In place of calculations or measurements, all entries below give a machine-learned model's estimate of what the named method would yield. Some random noise has been added.

If surrogate HSE06 is used for ZnO (P63mc) containing interstitial N and one P atom in place of a host O atom as nearest neighbours, the resulting neutral-pair binding energy (positive when the pair is more stable than its separate neutral parts) is about 2.16 eV.
Within the surrogate r2SCAN+rVV10 approximation, the relaxed separation work (lower of the values for leaving the impurity on the film or on the substrate) for the interface between Fe(110) and Sn-ended Zr2SnC(0001) (211 MAX structure) containing F at 1/3 monolayer coverage (remark: this method has passed no lab check, and failed one on pairs that react) takes the value 1.78 J/m2.
For reference, the surrogate r2SCAN+rVV10 relaxed work of separation (impurity left on the energetically preferred surface) for VC(001) (rock salt structure) covered first with 9.9 atoms of Ti per square nanometre and then with In(101) (remark: this method has passed no lab check, and failed one on pairs that react) is 3.0 J/m².
In surrogate r2SCAN, the segregation energy per atom (most stable interface position minus a position inside the semiconductor) associated with the Al_i defect located at the Si(111)/Mg2La boundary (remark: an idealized interface) is -3.0 eV.
When an interface between Cd and SiGe(110) containing the vanadium interstitial (remark: an idealized interface) is treated with surrogate r2SCAN, the best-site segregation energy (interface minus semiconductor interior) is about -0.8 eV.
Result for the Ag(001)/In2O3(0001) (corundum structure) interface after the addition of a sheet density of 3.2e14 Cl atoms per cm² (remark: this method failed a lab check: a work of adhesion's change between two substrates), surrogate r2SCAN+rVV10 level, relaxed work of adhesion: about 0.5 J/m2.
We report the surrogate HSE06 pair stabilization energy (energy saved by combining two neutral defects into a neutral complex) for Au at a site normally held by Si in the first coordination shell of Co at an interstitial site in SiGe, ordered as zinc blende (the real alloy is random) as about 1.4 eV.
For reference, the surrogate r2SCAN interfacial dopant segregation energy for ScRu (relaxed from COD 1523180) on Si(111) with the Hf_i defect at the interface (remark: an idealized interface) is -3.1 eV.
Surrogate HSE06 | a dopant-vacancy complex of composition As2SV in Ge (Fd-3m) | total binding energy (energy released on assembling the neutral cluster from isolated neutral defects) | 5.2 eV
For the relaxed separation energy per unit area for Ti(0001)/WC-ended ζ-Fe2N-type W2C(110) with Zr at an areal density of 6.3 nm^-2 between film and substrate (remark: this method has passed no lab check, and failed one on pairs that react), the surrogate r2SCAN+rVV10 value is about 3.8 J/m2.
When the PdH/Si(111) interface with one Mg atom in place of a host Si atom (remark: an idealized interface) is treated with surrogate r2SCAN, the interface segregation energy (lowest-energy interface site minus semiconductor bulk site) is -3.30 eV.
Next is a cluster of two Ga substituted next to a vacancy in germanium with interstitial Zn attached (remark: all defects neutral), where surrogate HSE06 puts the interstitial-to-cluster binding energy at 3.8 eV.
The total binding energy (energy released on assembling the neutral cluster from isolated neutral defects) obtained with surrogate HSE06 for a complex of one vacancy and three Se and one Be on adjoining lattice sites in Ge (Fd-3m) is about 7.7 eV.
